Values estimated by a neural network for real and hypothetical materials:

## In4As3P in P-43m, Cu on In's site
ML-HSE06 results
remark: further charges may be stable
transition level ε(0/-1) measured from the VBM: 0.08 eV

## PdW2TaB3 in Cmcm, #63, (1 3 0) slab
ML-r2SCAN results
surface formation energy: 2.74 J/m²

## interface of Al0.625Ga0.375P0.375Sb0.625 with In0.1875Al0.8125As0.75Sb0.25, pseudomorphic on In0.375Al0.625As(001)
ML-HSE06 + SOC results
remark: this method failed a lab check
conduction band offset Ec(In0.1875Al0.8125As0.75Sb0.25) − Ec(Al0.625Ga0.375P0.375Sb0.625): 0.01 eV

## amorphous SiO2/HfO2 stack with an oxide layer whose cations are 75% molybdenum and 25% germanium
ML-r2SCAN results
remark: a learned potential made the glass; this method failed a lab check; the HfO2 is largely crystalline
Vth shift: -0.200 V

## MoSi2N4 monolayer supported on Td-MoTe2
ML-r2SCAN+rVV10 results
work of adhesion W_adh for rigid separation: 0.27 J/m²

## Zr2TiC3 in P-3m1, (10-12) surface
ML-RPBE results
E_ads(H) from RPBE: -0.59 eV

## CeNCl in P4/nmm, #129, (1 1 1) slab
ML-r2SCAN results
surface formation energy: 0.60 J/m²

## ZnIn2SiN4 in I-42m, Si on In's site, in the growth that favours it most
ML-r2SCAN with HSE06 band edges results
remark: further charges may be stable
formation energy ΔEf with the Fermi level at the center of the bandgap: -0.54 eV

## V2ZnC in C2
ML-r2SCAN results
predicted E_gap: 0.00 eV

## IrRuEr2 in P4/mmm, #123
ML-r2SCAN results
intraband plasma frequency: 6.07 eV

## Al2AgCr in Pmm2, #25, (0 0 1) slab
ML-RPBE results
RPBE adsorption energy of CH3: 0.89 eV

## PtTe2 monolayer supported on HfN (100)
ML-r2SCAN+rVV10 results
work of adhesion W_adh for rigid separation: 1.59 J/m²

## Hg0.5Zn0.5S/AlAs on ZnSe(001)
ML-HSE06 + SOC results
remark: this method failed a lab check
conduction band offset Ec(AlAs) − Ec(Hg0.5Zn0.5S): 1.02 eV

## Li2CdGeO4 in I-42m
ML-r2SCAN results
hole effective mass mp*: 2.40 m₀

## WFe2Mn2Ba2O10 in P-1, #2
ML-r2SCAN+U results
effective mass of electrons: 6.2 m₀

## WN (10-10) [P-6m2]/ThO2 (111) [Fm-3m]
ML-r2SCAN+rVV10 results
remark: this method failed a lab check
W_sep: 1.29 J/m²